Surrogate-model predictions

Ag(110)/TiAl3(112) was studied in ML-predicted r2SCAN+rVV10, where its ideal work of separation (W_sep) equals 2.1 J/m2.
InNbO4(110)/CaTiO3(100) was studied in ML-predicted r2SCAN+rVV10, where its ideal work of separation (W_sep) equals 1.76 J/m2.
Ti(0001) on top of orthorhombic perovskite-structured SrSnO3(001) was studied in ML-predicted r2SCAN+rVV10 (remark: this method failed a lab check: a work of adhesion's change between two substrates), where its separation work equals 4.95 J/m2.
Within ML-predicted r2SCAN+rVV10, AlSb(111)B/B(10-11) is found to have an ideal work of separation (W_sep) of 1.99 J/m2.
Pd(111)/Ti5Al2C3(0001) was studied in ML-predicted r2SCAN+rVV10, where its ideal work of separation (W_sep) equals 5.64 J/m2.
CoGa(110)/BaB2Se6(001) was studied in ML-predicted r2SCAN+rVV10 (remark: this method failed a lab check: work of separation), where its ideal work of separation (W_sep) equals 0.91 J/m2.
Co2MnGa(110)/GaP(110) was studied in ML-predicted r2SCAN+rVV10 (remark: this method failed a lab check: work of separation), where its ideal work of separation (W_sep) equals 2.23 J/m2.
Fd-3m HfMo2(110) on F-43m NbRuSb(110) was studied in ML-predicted r2SCAN+rVV10 (remark: this method failed a lab check: work of separation), where its ideal work of separation (W_sep) equals 3.87 J/m2.
Within ML-predicted r2SCAN+rVV10, BaSnO3(110)/GdScO3(001) is found to have an ideal work of separation (W_sep) of 3.26 J/m2.
Pd(110)/Rb2Te(110) was studied in ML-predicted r2SCAN+rVV10 (remark: this method failed a lab check: work of separation), where its ideal work of separation (W_sep) equals 1.25 J/m2.
Within ML-predicted r2SCAN+rVV10, Li(110)/tetragonal GeO2(100) (remark: this method failed a lab check: work of separation) is found to have an ideal work of separation (W_sep) of 1.7 J/m2.
Ru4Si3(010)/CoSn(10-10) was studied in ML-predicted r2SCAN+rVV10, where its ideal work of separation (W_sep) equals 3.19 J/m2.
RbI(100)/CaZnF4(001) was studied in ML-predicted r2SCAN+rVV10, where its ideal work of separation (W_sep) equals 0.41 J/m2.
Within ML-predicted r2SCAN+rVV10, Cs2HgO2(110)/SrSe(100) is found to have an ideal work of separation (W_sep) of 0.53 J/m2.
Im-3m W(110) on I41/amd NbBO4(110) was studied in ML-predicted r2SCAN+rVV10 (remark: this method failed a lab check: work of separation), where its ideal work of separation (W_sep) equals 2.53 J/m2.
Within ML-predicted r2SCAN+rVV10, Rb2O(111)/Ge4As2Te7(0001) is found to have an ideal work of separation (W_sep) of 0.32 J/m2.
Within ML-predicted r2SCAN+rVV10, CuCrO2(1-102)/YPtSb(100) is found to have an ideal work of separation (W_sep) of 1.14 J/m2.
Within ML-predicted r2SCAN+rVV10, KDyS2(0001)/InN(0001)A is found to have an ideal work of separation (W_sep) of 0.55 J/m2.
Within ML-predicted r2SCAN+rVV10, ScB2(10-11)/CuInSe2(101) (remark: this method failed a lab check: work of separation) is found to have an ideal work of separation (W_sep) of 1.87 J/m2.
Within ML-predicted r2SCAN+rVV10, CuPN2(110)/hexagonal ZnS(10-10) is found to have an ideal work of separation (W_sep) of 0.81 J/m2.
K3OI(100)/RbAu(110) was studied in ML-predicted r2SCAN+rVV10, where its ideal work of separation (W_sep) equals 0.44 J/m2.
Fe3O4(110)/InAs(110) was studied in ML-predicted r2SCAN+rVV10 (remark: this method failed a lab check: work of separation), where its ideal work of separation (W_sep) equals 1.03 J/m2.
Within ML-predicted r2SCAN+rVV10, MnPt(110)/GaGeTe(0001) (remark: this method failed a lab check: work of separation) is found to have an ideal work of separation (W_sep) of 0.88 J/m2.
Within ML-predicted r2SCAN+rVV10, AlF3(01-12)/rhombohedral Ga2O3(10-11) is found to have an ideal work of separation (W_sep) of 1.04 J/m2.
Zr9S2(001)/SrIn2O4(001) was studied in ML-predicted r2SCAN+rVV10 (remark: this method failed a lab check: work of separation), where its ideal work of separation (W_sep) equals 3.05 J/m2.
Within ML-predicted r2SCAN+rVV10, P63/mmc Cd(10-10) on I41/amd CaCrO4(101) (remark: this method failed a lab check: work of separation) is found to have an ideal work of separation (W_sep) of 0.61 J/m2.
V3S(110)/Li(110) was studied in ML-predicted r2SCAN+rVV10, where its ideal work of separation (W_sep) equals 1.57 J/m2.
Within ML-predicted r2SCAN+rVV10, BaBiO3(10-1)/LiAlGe(110) is found to have an ideal work of separation (W_sep) of 2.84 J/m2.
Within ML-predicted r2SCAN+rVV10, Mo2GaC(0001)/YIr2(110) is found to have an ideal work of separation (W_sep) of 5.04 J/m2.
Sm(0001)/ScPt3(111) was studied in ML-predicted r2SCAN+rVV10, where its ideal work of separation (W_sep) equals 3.63 J/m2.
Pm-3m SrTiO3(110) on P63/mmc TlInS2(10-12) was studied in ML-predicted r2SCAN+rVV10, where its ideal work of separation (W_sep) equals 0.88 J/m2.
Pd2B(101)/PbTe(110) was studied in ML-predicted r2SCAN+rVV10 (remark: this method failed a lab check: work of separation), where its ideal work of separation (W_sep) equals 1.24 J/m2.